Task: estimate the ML-r²SCAN+rVV10 result for 1L-MoSSe (S side down) contacted by Al (100).
Answer: unrelaxed work of separation W_sep 0.49 J m⁻²

Task: estimate the ML-HSE06 result for a (110)-oriented surface of Y3GaO6 (Cmc21) (from the bulk band edges).
Answer: valence band maximum below the vacuum level 6.26 eV

Task: estimate the ML-r²SCAN+rVV10 result for WB (001) [I41/amd] deposited on SiO2 (101) [P41212] (remark: this method failed a lab check).
Answer: work of separation 2.10 J m⁻²

Q: What does ML-r²SCAN give for YBi2Au (P4/mmm)?
A: The bulk elastic modulus is 71 GPa.